Approximate values: calculated results with some random noise added.

Here the hole barrier from Zn0.5625Cd0.4375S into ZnSe for the junction between Zn0.5625Cd0.4375S and ZnSe on Zn0.5625Cd0.4375S(001) is given by approximate HSE06+SOC as -0.61 eV.
The hole barrier from BaTiO3 into SrZr0.25Ti0.75O3 that approximate dielectric-dependent hybrid+SOC assigns to BaTiO3/SrZr0.25Ti0.75O3 on SrTiO3(001) is 0.42 eV.
The approximate HSE06+SOC value of the hole barrier from MgSe0.9375Te0.0625 into Hg0.375Mg0.625S0.9375Se0.0625 for the junction between MgSe0.9375Te0.0625 and Hg0.375Mg0.625S0.9375Se0.0625 on InP(001) is 0.1 eV.
Estimated hole barrier from AlAs0.25Sb0.75 into Al0.5625Ga0.4375Sb for AlAs0.25Sb0.75/Al0.5625Ga0.4375Sb on GaSb(001) (approximate HSE06+SOC): -0.39 eV.
The table lists the approximate HSE06+SOC hole barrier from In0.4375Al0.5625As into In0.5625Ga0.4375As0.75Sb0.25 for the junction between In0.4375Al0.5625As and In0.5625Ga0.4375As0.75Sb0.25 on InP(001) as -0.63 eV.
If you need the hole barrier from Si0.375Ge0.625 into Ge for the junction between Si0.375Ge0.625 and Ge on Ge(001), approximate HSE06+SOC gives about -0.3 eV.
Based on approximate HSE06+SOC, the hole barrier from Al0.125Ga0.875As into GaAs0.875Sb0.125 for the junction between Al0.125Ga0.875As and GaAs0.875Sb0.125 on GaAs0.875Sb0.125(001) is estimated at about 0.21 eV.
In the approximate HSE06+SOC description of the junction between InSb and In0.6875Al0.3125Sb on InSb(001), the hole barrier from InSb into In0.6875Al0.3125Sb is about 0.1 eV.
The approximate HSE06+SOC result for the hole barrier from ZnS0.0625Se0.9375 into GaAs0.75Sb0.25 of the junction between ZnS0.0625Se0.9375 and GaAs0.75Sb0.25 on GaAs(110) is about -1.32 eV.
For the hole barrier from β-Ga2O3 into β-Al0.75Ga1.25O3 for the junction between β-Ga2O3 and β-Al0.75Ga1.25O3 on β-AlGaO3(−201) (remark: this method failed a lab check: barrier for holes), the approximate dielectric-dependent hybrid+SOC value is 0.35 eV.
For the junction between Ge0.96875Sn0.03125 and Zn0.9375Mg0.0625Se on GaAs(110), approximate HSE06+SOC gives the hole barrier from Ge0.96875Sn0.03125 into Zn0.9375Mg0.0625Se as 1.82 eV.
Applied to PbHfO3/Sr0.5Pb0.5SnO3 on PbHfO3(001), approximate dielectric-dependent hybrid+SOC gives the hole barrier from PbHfO3 into Sr0.5Pb0.5SnO3 as about 0.4 eV.
Modelling AlAs0.875P0.125/Al0.25Ga0.75As0.9375P0.0625 on GaAs(001) with approximate HSE06+SOC, one finds that the hole barrier from AlAs0.875P0.125 into Al0.25Ga0.75As0.9375P0.0625 is about -0.66 eV.
In approximate dielectric-dependent hybrid+SOC, the hole barrier from SrGeO3 into LaAl0.25Ga0.75O3 associated with the junction between SrGeO3 and LaAl0.25Ga0.75O3 on SrGeO3(001) is -0.3 eV.
Approximate HSE06+SOC | Si0.0625Ge0.875Sn0.0625/Si0.75Ge0.25 on Si0.75Ge0.25(001) | hole barrier from Si0.0625Ge0.875Sn0.0625 into Si0.75Ge0.25 | about 0.9 eV
The value we adopt for the approximate HSE06+SOC hole barrier from In0.25Ga0.75As0.375P0.625 into In0.4375Al0.5625As0.25P0.75 of the junction between In0.25Ga0.75As0.375P0.625 and In0.4375Al0.5625As0.25P0.75 on AlAs0.4375P0.5625(001) is about 0.54 eV.
For the junction between Al0.625Ga0.375Sb and In0.875Al0.125As on InAs(001), the hole barrier from Al0.625Ga0.375Sb into In0.875Al0.125As expected from approximate HSE06+SOC is about 0.64 eV.
For the hole barrier from PbZr0.25Hf0.75O3 into SrSnO3 for the junction between PbZr0.25Hf0.75O3 and SrSnO3 on PbZr0.25Hf0.75O3(001), the approximate dielectric-dependent hybrid+SOC value is 1.38 eV.
